Estimates, from a fitted model

Columns: ML-estimated average volume per atom [Å³]; ML-estimated thermal conductivity [W/m·K]
BaCaFeP2O9 is 13.0 3.06
Ba₂HoTaO₆ (Fm3̄m, No. 225) is 15.1 3.25
KDy7PdSi6O24 is 13.1 2.89
EuTaO₄ is 12.6 4.46
LiCoC4O4 is 16.2 4.98
Mo₂Sc is 18.0 36.2
LiCrSnO₄ is 10.8 4.14
Ca4InPO8 (P21/c) is 13.0 2.04
Al₂Ag₂SiSe₆ is 24 0.50
KLiV₂O₆ is 14.4 2.00
Ca₃La₂Ge₃O₁₂ is 13.9 2.54
InFeRh₂ is 14.8 41.6
Sn₃Se₀.₈₅S₀.₁₅I₃Br is 34 0.353
RbP₂OsO₈ is 14.4 3.29
La₇S₆I₉ is 33 0.96
AgSrFeF₆ is 14.4 1.55
LiSn2P3S12 is 24 1.69
Gd₂Se₃O₉ is 14.8 1.99
Ca₂Gd₈Ho₂Cu₃O₂₀ is 13.1 1.80
KHMoO₄ is 15.1 1.73
SrH₅C₇ON is 11.1 2.23
Cs₂Ga₆Sn₃Te₁₄ is 35 0.67
Sr₂Zr₂P₃N₉ is 13.2 4.44
NdBa₂AlO₅ (Ima2, No. 46) is 16.3 1.59